Machine-learning estimates, not calculations

Ba migration by the interstitial mechanism in La2O3 in P-3m1 (hexagonal, charge +2) was studied in ML-DFT-HSE06, where its migration barrier equals 1.2 eV.

Diffusion of interstitial Ti in cubic BAs in F-43m, cubic (zinc-blende, doubly positive) was studied in estimated DFT-r2SCAN, where its migration barrier equals 1.78 eV.

Diffusion of interstitial Co in tetragonal ZrO2 (zirconium oxide) in P4_2/nmc, tetragonal (tetragonal, singly positive) was studied in estimated DFT-r2SCAN, where its migration barrier equals 1.55 eV.

Within ML-estimated DFT-r2SCAN, Pd migration by the interstitial mechanism in YF3 in Pnma (orthorhombic, charge 0) is found to have a migration barrier of 0.77 eV.